Surrogate-model predictions

Compound & Functional & Remark & Work of separation [J/m2] \\
\hline
Fm$\bar{3}$m K$_{2}$Se (110) on Cmcm CaPtO$_{3}$ (110) & ML-predicted r²SCAN+rVV10 & - & 1.2 \\
P$\bar{4}$3n Ag$_{3}$PO$_{4}$ (110) on F$\bar{4}$3m GaSb (110) & ML-predicted r²SCAN+rVV10 & - & 1 \\
R$\bar{3}$m KSmS$_{2}$ (10$\bar{1}$4) on Fm$\bar{3}$m HfO$_{2}$ (110) & ML-predicted r²SCAN+rVV10 & - & 0.9 \\
Pnnm CrB$_{4}$ (100) on Fd$\bar{3}$m SrPd$_{2}$ (100) & ML-predicted r²SCAN+rVV10 & - & 3.4 \\
Fd$\bar{3}$m MgCu$_{2}$ (100) on Pnma TiSi (210) & ML-predicted r²SCAN+rVV10 & - & 2.7 \\
P$\bar{6}$m2 WC (11$\bar{2}$0) on Cmcm CsCuO (110) & ML-predicted r²SCAN+rVV10 & this method failed a lab check: work of separation & 0.6 \\
Fm-3m PtIn2(111) on P63/mmc MoSe2(0001) & ML-predicted r²SCAN+rVV10 & this method failed a lab check: work of separation & 0.5 \\
Pa$\bar{3}$ PdAs$_{2}$ (100) on P4/nmm TaMoN (001) & ML-predicted r²SCAN+rVV10 & - & 1.9 \\
Im$\bar{3}$m Fe (100) on R$\bar{3}$m B (11$\bar{2}$0) & ML-predicted r²SCAN+rVV10 & this method failed a lab check: work of separation & 3.8 \\
Imm2 Cu2GeTe3(101) on Pm-3m RuAl(111) & ML-predicted r²SCAN+rVV10 & - & 3.4 \\
Fm$\bar{3}$m PaAs (100) on P$\bar{3}$m1 Ni$_{2}$In$_{3}$ (01$\bar{1}$1) & ML-predicted r²SCAN+rVV10 & - & 1.6 \\
I4/mcm Hf$_{2}$Ge (211) on Fm$\bar{3}$m Au (100) & ML-predicted r²SCAN+rVV10 & - & 3.3 \\
Ni (111)–MoB$_{2}$ (10$\bar{1}$4) (rhombohedral MoB$_{2}$ structure) interface & ML-predicted r²SCAN+rVV10 & this method has passed no lab check, and failed one on pairs that react & 3.9 \\
R$\bar{3}$m RbErO$_{2}$ (10$\bar{1}$4) on Pnma Sn$_{2}$S$_{3}$ (101) & ML-predicted r²SCAN+rVV10 & - & 0.4 \\
P6$_{2}$22 NbSi$_{2}$ (0001) on Fm$\bar{3}$m Pb (100) & ML-predicted r²SCAN+rVV10 & - & 1.6 \\
Fm$\bar{3}$m ThO$_{2}$ (110) on P4/nmm SrTiN$_{2}$ (001) & ML-predicted r²SCAN+rVV10 & - & 1.4 \\
P63/mmc Zr(10-10) on Pnma Ca2GeO4(100) & ML-predicted r²SCAN+rVV10 & this method failed a lab check: work of separation & 1.6 \\
Pm-3m HfRu(100) on Fm-3m DyH2(111) & ML-predicted r²SCAN+rVV10 & - & 3 \\
Pnma TiB(001) on Pm-3m NdCd(100) & ML-predicted r²SCAN+rVV10 & - & 3.2 \\
Fm$\bar{3}$m Au (111) on P$\bar{4}$2$_{1}$c Pd$_{4}$Se (100) & ML-predicted r²SCAN+rVV10 & - & 3 \\
I4/mmm Pt$_{2}$Si (101) on Pm$\bar{3}$m ErMg (110) & ML-predicted r²SCAN+rVV10 & - & 3.5 \\
Pnma AlO$_{2}$H (100) on P2$_{1}$/c ZrO$_{2}$ (110) & ML-predicted r²SCAN+rVV10 & - & 1 \\
Pm$\bar{3}$m MgAg (111) on Cmcm InI (111) & ML-predicted r²SCAN+rVV10 & this method failed a lab check: work of separation & 0.8 \\
Fm-3m Rh2P(110) on R-3m Ba2PCl(10-14) & ML-predicted r²SCAN+rVV10 & this method failed a lab check: work of separation & 1.3 \\
R$\bar{3}$m KSmS$_{2}$ (10$\bar{1}$4) on Pnma Sb$_{2}$Se$_{3}$ (101) & ML-predicted r²SCAN+rVV10 & - & 0.4 \\
Fm$\bar{3}$m LaTe (100) on Fm$\bar{3}$m YSe (100) & ML-predicted r²SCAN+rVV10 & - & 0.6 \\
Rh(001) on LiF(001) (rock salt structure) & ML-predicted r²SCAN+rVV10 & this method failed a lab check: a work of adhesion's change between two substrates & 0.5 \\
P6$_{3}$/mmc TaS$_{2}$ (0001) on Pnma Ca$_{3}$SiO (110) & ML-predicted r²SCAN+rVV10 & this method failed a lab check: work of separation & 1.7 \\
Pm$\bar{3}$m TmMg (100) on F$\bar{4}$3m CdSe (100) & ML-predicted r²SCAN+rVV10 & this method failed a lab check: work of separation & 2.5 \\
P$\bar{6}$m2 LiPd (0001) on P4/nmm Ta$_{2}$Se (001) & ML-predicted r²SCAN+rVV10 & - & 1.4 \\
C2/m Nb$_{6}$C$_{5}$ (110) on I4/mcm CuAl$_{2}$ (110) & ML-predicted r²SCAN+rVV10 & - & 3.1 \\
P6/mmm YbSi2(11-20) on P63/mmc Hf2S(10-12) & ML-predicted r²SCAN+rVV10 & - & 2.5 \\